Every entry in this file is a machine-learned estimate of what the listed functional would return, not a calculated or measured result. Some random noise has been added.

What does estimated r²SCAN give for the segregation energy (dopant energy at the best interface site minus that inside the semiconductor) of Sb on a host lattice site at the Si(100) face beneath a layer of amorphous ErLaO3 (remark: an idealized interface; a learned potential made the glass)? -0.3 eV.
The estimated r²SCAN+rVV10 result for the relaxed work of adhesion of Sb(0001) on PdCoO2(01-12) (delafossite structure) with 2.5 atoms of H per square nanometre between them (remark: this method has passed no lab check, and failed one on pairs that react) is 0.74 J m⁻².
The work of separation (relaxed separated slabs minus the joined interface, per unit area, with the impurity on its preferred side) obtained with estimated r²SCAN for the Hf(0001)/Ta2C(01-11) (anti-CdI2 structure) interface after the addition of Al at an areal density of 8.6 nm^-2 (remark: not checked against measurements) is 3.60 J m⁻².
The estimated HSE06 value of the pair binding energy (neutral defects, positive if bound) for a complex of a Na interstitial and a vanadium interstitial in cubic In2O3 is 0.06 eV.
In this work, the minimum segregation energy (interface minus semiconductor interior, at the most favourable site) for amorphous TiZrO4 on Ge(100) with Cr at an interstitial site at the interface (remark: an idealized interface; a learned potential made the glass) at the estimated r²SCAN level is -1.8 eV.
The estimated HSE06 result for the pair binding energy (energy of the isolated neutral defects minus that of the neutral pair) of Mg on the W sublattice paired with one Si atom in place of a host W atom at nearest-neighbour distance in ML WS2 is 1.0 eV.
Within the estimated HSE06 approximation, the E_b (> 0 is attractive) for neutral pair from neutral constituents for a Na–Cd defect pair (NaW–CdW) in 2H-tungsten(IV) sulfide (#194) takes the value 0.7 eV.
Here the pair binding energy (neutral pair from neutral constituents, positive means attraction) for the Mn_i-N_Si associate in diamond cubic Si is given by estimated HSE06 as about 2.05 eV.
Note on one W atom in an interstitial position at the Ge(111) face beneath a layer of CoSi2 (remark: an idealized interface): interface segregation energy (referenced to the dopant inside the semiconductor, negative if the best interface site attracts it) with estimated r²SCAN is about -3.99 eV.
At the estimated r²SCAN level, the dopant segregation energy (positive if the dopant prefers the semiconductor interior to every interface site) for an interstitial Fe atom at the Pt3Ga (relaxed from COD 1523390)/Si(100) interface (remark: an idealized interface) is about -1.5 eV.
Within estimated HSE06, the overall cluster binding energy (all species neutral, positive when more stable than the fully separated parts) for the vacancy-dopant cluster ZnBiV in diamond cubic elemental silicon comes to about 3.7 eV.
For the Cu(111)/TaN-terminated TaN(11-21) (ε-TaN structure) stack with N impurities at 5.7e14 cm⁻² between the layers (remark: this method has passed no lab check, and failed one on pairs that react), the work of separation after relaxation expected from estimated r²SCAN+rVV10 is 1.63 J m⁻².
